Surrogate-model predictions

[ML-r2SCAN+rVV10] ZnGeP2(100) [I-42d] deposited on LiC(112) [Immm]: work of separation = 0.79 J/m²
[ML-r2SCAN+rVV10] I4/mmm In(001) on Ia-3d Y3Al5O12(110) (remark: this method failed a lab check: work of separation): work of separation = 1.26 J/m²